Estimates for ideal, clean interfaces

Calculations on CdSe(110) [F4̄3m] on a GeTe(100) [Fm3̄m] substrate with estimated r2SCAN+rVV10 yield an ideal work of separation (W_sep) of 0.5 J/m².

Calculations on P63/mmc Lu(0001) on Pnma BaCO3(001) with estimated r2SCAN+rVV10 (remark: this method failed a lab check: work of separation) yield an ideal work of separation (W_sep) of 1 J/m².

With estimated r2SCAN+rVV10, we obtain for NdHg(111) [Pm3̄m] on a ScGe(010) [Cmcm] substrate an ideal work of separation (W_sep) of 1.6 J/m².

Calculations on CaO₂(001) [I4/mmm] on a SrHCl(001) [P4/nmm] substrate with estimated r2SCAN+rVV10 yield an ideal work of separation (W_sep) of 0.2 J/m².